Machine-learning estimates, not calculations

When Ag on In's site next to Fe on In's site in zinc-blende InP in F-43m is calculated with estimated HSE06, the pair binding energy (> 0 is attractive) for $\mathrm{Ag_{In}}$′′ + $\mathrm{Fe_{In}}$′ → ($\mathrm{Ag_{In}}$–$\mathrm{Fe_{In}}$)′′′ is -0.6 eV. We ran ML-estimated HSE06 on the lutetium-hydrogen pair ($\mathrm{Lu_{Si}}$–$\mathrm{H_{i}}$) in zircon (ZrSiO$_4$) and found that its pair binding energy (> 0 is attractive) for neutral defects is 5.65 eV. We ran estimated HSE06 on the sodium-tin pair (NaGa–SnIn) in CuAu-I ordered InGaAs$_2$ in #115 (long-range-ordered alloy) and found that its pair binding energy (> 0 is attractive) for $\mathrm{Na_{Ga}}$′ + $\mathrm{Sn_{In}}^{•}$ → ($\mathrm{Na_{Ga}}$–$\mathrm{Sn_{In}}$)$^{×}$ is 0.43 eV. We ran surrogate HSE06 on the tellurium-nitrogen pair ($\mathrm{Te_{N}}$–$\mathrm{N_{i}}$) in α-gallium mononitride and found that its pair binding energy (> 0 is attractive) for Fermi energy at the valence band edge is -0.82 eV. When the gallium-nitrogen pair ($\mathrm{Ga_{Si}}$–$\mathrm{N_{i}}$) in HfSiO$_4$ (hafnium(IV) silicate) in #141 is calculated with ML-predicted HSE06, the pair binding energy (> 0 is attractive) for $\mathrm{Ga_{Si}}$′ + $\mathrm{N_{i}}^{•}$ → ($\mathrm{Ga_{Si}}$–$\mathrm{N_{i}}$)$^{×}$ is 0.9 eV. We ran ML-predicted HSE06 on Al on Ga's site next to As on Ga's site in zinc-blende GaAs in F-43m and found that its pair binding energy (> 0 is attractive) for $\mathrm{Al_{Ga}}^{×}$ + $\mathrm{As_{Ga}}^{••}$ → ($\mathrm{Al_{Ga}}$–$\mathrm{As_{Ga}}$)$^{••}$ is -0.01 eV. When Ta on Ga's site next to a vacancy of Ga in beta-Ga2O3 in C2/m is calculated with estimated HSE06, the pair binding energy (> 0 is attractive) for $\mathrm{Ta_{Ga}}^{••}$ + $\mathrm{V_{Ga}}$′′′ → ($\mathrm{Ta_{Ga}}$–$\mathrm{V_{Ga}}$)′ is 2.75 eV. We ran ML-HSE06 on the copper-hydrogen pair ($\mathrm{Cu_{i}}$–$\mathrm{H_{i}}$) in monoclinic hafnium(IV) oxide and found that its pair binding energy (> 0 is attractive) for $\mathrm{Cu_{i}}^{•}$ + $\mathrm{H_{i}}^{•}$ → ($\mathrm{Cu_{i}}$–$\mathrm{H_{i}}$)$^{••}$ is 0.02 eV. When the chromium-hydrogen pair ($\mathrm{Cr_{i}}$–$\mathrm{H_{i}}$) in diamond cubic elemental silicon in #227 is calculated with surrogate HSE06, the pair binding energy (> 0 is attractive) for neutral defects is 2.1 eV. We ran estimated HSE06 on the gallium-antimony pair (GaZr–SbZr) in baddeleyite (zirconium(IV) oxide) and found that its pair binding energy (> 0 is attractive) for $\mathrm{Ga_{Zr}}$′ + $\mathrm{Sb_{Zr}}$′ → ($\mathrm{Ga_{Zr}}$–$\mathrm{Sb_{Zr}}$)′′ is 0.11 eV. We ran estimated HSE06 on the tin-vacancy pair (SnSi–VSi) in β-trisilicon tetranitride in #176 and found that its pair binding energy (> 0 is attractive) for neutral defects is 0.92 eV. When the vacancy-manganese pair ($\mathrm{V_{Sc}}$–$\mathrm{Mn_{i}}$) in cubic scandium sesquioxide in #206 is calculated with ML-HSE06, the pair binding energy (> 0 is attractive) for $\mathrm{V_{Sc}}^{×}$ + $\mathrm{Mn_{i}}^{•••}$ → ($\mathrm{V_{Sc}}$–$\mathrm{Mn_{i}}$)$^{•••}$ is 2.84 eV.